a-(TiO2)0.479(Nb2O5)0.198(CaO)0.323; ML-r²SCAN (remark: a learned potential made the glass); static dielectric constant: 22.7
Ir2Ca (space group Fd-3m, cubic); ML-PBEsol + spin-orbit coupling; electron-phonon resistivity at 300 K: 111 μΩ·cm
SrCN2 (space group R-3m, rhombohedral), Si on the N site; ML-r2SCAN with HSE06 band edges (remark: further charges may be stable); transition level ε(1−/0) measured from the VBM: 2.60 eV
CdAlSbSe (space group R3m), Cd migration by the vacancy mechanism, charge: 2, path: the easiest; ML-HSE06 on a learned potential's paths; diffusion energy barrier: 0.76 eV
PtMo4 (01-12) surface (space group R-3m, rhombohedral); ML-r²SCAN; surface energy σ: 2.75 J/m²
Mg4Nb2O9 (space group P-3c1), interstitial Ga; an ML model of the study of a defect (r2SCAN, against HSE06's band edges) (remark: further charges may be stable); energy of formation of the defect with the Fermi energy at the gap centre, in the growth limit that favours it: 0.15 eV
SbZr2O2 (102) surface (space group I4/mmm, tetragonal); ML-r²SCAN; WF: 3.59 eV
a-Sn6As19Se75 (at.%); ML-r2SCAN+rVV10 (remark: a learned potential made the glass); E: 14.2 GPa
Pb3CoHf3SO16 (space group Immm, orthorhombic); ML-r²SCAN; hole effective mass: 2.92 m0
AgWAsO6 (space group P-31c), (2-1-16) surface; ML-r²SCAN; surface energy σ: 0.44 J/m²
WV2O7 (space group P21/c, monoclinic); ML-HSE06; high-frequency dielectric constant ε∞: 6.09
Si0.5Ge0.5/Si0.78125Ge0.21875 heterostructure, (110) orientation, at the in-plane lattice constant of Si0.5625Ge0.4375; ML-HSE06 + spin-orbit coupling (remark: this method failed a lab check); CBO (Si0.78125Ge0.21875 − Si0.5Ge0.5): -0.17 eV
WMo3Se6S2 (space group P21/m, monoclinic); ML-r2SCAN+rVV10; electron effective mass m*: 0.71 m0
amorphous Ba0.5Ti0.5O1.29N0.14 on 4H-SiC; ML-r2SCAN with hybrid band edges (remark: a learned potential made the glass; this method failed a lab check); CBO (Ba0.5Ti0.5O1.29N0.14 − 4H-SiC): 0.33 eV
CrCu2SiTe4 (space group Pc, monoclinic); ML-HSE06; estimated energy gap: 0.13 eV
a-(SiO2)0.92(SrO)0.08; an ML model of a learned potential; density: 2.38 g/cm^3
Al0.625Ga0.375As0.5Sb0.5/In0.4375Al0.5625As heterostructure, (001) orientation, at the in-plane lattice constant of InAs; ML-HSE06 + spin-orbit coupling (remark: this method failed a lab check); VBO (Al0.625Ga0.375As0.5Sb0.5 − In0.4375Al0.5625As): 0.32 eV
TiTl2F6 (space group C2/m, monoclinic); ML-r²SCAN; estimated energy gap: 3.78 eV
amorphous Hf94La3Sc3 oxide; ML-r2SCAN+rVV10 (remark: a learned potential made the glass); E: 148 GPa
Fe2SrSi2 (104) surface (space group I4/mmm, tetragonal); ML-r²SCAN; surface energy σ: 1.17 J/m²
Na (110) deposited on β-gallia-type Ga2O3 (010); ML-r2SCAN+rVV10 (remark: this method failed a lab check); work of separation W_sep: 1.56 J/m²
a-Si0.74P0.26O0.85N0.85; ML-r²SCAN (remark: a learned potential made the glass); static dielectric constant: 6.20
Pm-3m BaZrO3 (100)/R-3c Al2O3 (01-12) junction; ML-r2SCAN+rVV10 (remark: this method failed a lab check); work of separation W_sep: 2.23 J/m²
NH4B3O5 (space group C2/c, monoclinic); ML-r2SCAN and HSE06; static relative permittivity: 5.60
AlInY2 (space group P4/mmm, tetragonal); ML-PBEsol; electron-phonon resistivity at 300 K: 28.0 μΩ·cm
Ga (010) deposited on Li-terminated LiAlO2 (101); ML-r2SCAN+rVV10 with HSE06 band edges; Ec − EF at the interface: 2.69 eV
a-Sn25As30Te32Se13 (at.%); ML-HSE06 (remark: a learned potential made the glass); estimated Eg (without band tails): 1.35 eV
ZnMnTi2Mg3 (space group R3, rhombohedral); ML-r²SCAN; estimated energy gap: 0.00 eV
ZnHfPN (space group R-3m, rhombohedral); ML-HSE06; estimated energy gap: 0.70 eV
AgPO4 (space group C2/c); ML-r²SCAN; hole effective mass: 3.13 m0
Ge/Al0.875Ga0.125As heterostructure, (110) orientation, at the in-plane lattice constant of Si; ML-HSE06 + spin-orbit coupling (remark: this method failed a lab check); CBO (Al0.875Ga0.125As − Ge): -0.11 eV
bilayer TiAsTe4; ML-r2SCAN+rVV10 (remark: this method failed a lab check); ideal work of separation: 0.347 J/m²